crystal  symmetry  method  resistivity–mean free path product along the worst axis [×10⁻¹⁶ Ω m²]
W₃Pt₂Mg₃  P6̄2m, hexagonal  ML-r2SCAN  29.8
Ba₇Li₁₆SnAu₈  R3̄, rhombohedral  ML-r2SCAN  53
YScAl₆Ge₂  P6̄m2, hexagonal  ML-r2SCAN  17.5
Co₃InAs₄  P2/m, monoclinic  ML-r2SCAN  35.6
Sc₄PdC₂  Cmcm, orthorhombic  ML-r2SCAN  62
PdAg₃Au₄  I4/mmm, tetragonal  ML-r2SCAN  12.0
La₃SiSn  P2/m, monoclinic  ML-r2SCAN  67
Nb₂PdSe₂O₄  C2/m, monoclinic  ML-r²SCAN+rVV10  595
La₂Pt₃PdSn₄  P4̄m2, tetragonal  ML-r2SCAN  29.4
BaAg2Sn2  C2/m  ML-r2SCAN  21.2
TiMoCo6  Pmm2  ML-r2SCAN  21.3
GdRu₂  P6₃/mmc, hexagonal  ML-r2SCAN  13.7
YRu₂Rh₂Sc  P4/mmm, tetragonal  ML-r2SCAN  14.9
TiCu3Si  Cmcm  ML-r2SCAN  23.4
Al₆CoGe  P4/mmm, tetragonal  ML-r2SCAN  14.2
CaInTe₂  P4/mmm, tetragonal  ML-r²SCAN+rVV10  29.8